Within ML-r2SCAN, KLuSb2O7 (space group Ima2) is found to have an estimated band gap of 2.55 eV.

Within ML-r2SCAN, Sn3Re on a ZrO2 substrate (remark: a learned potential made the glass) is found to have a unrelaxed work of separation of 0.41 J/m².

Hf2TiO6 (space group #29) was studied in ML-r2SCAN+U, with HSE06's ε∞, where its static dielectric constant equals 28.0.

The (001) surface of NbNiAs2 (space group #62) was studied in ML-r2SCAN, where its work function equals 4.93 eV.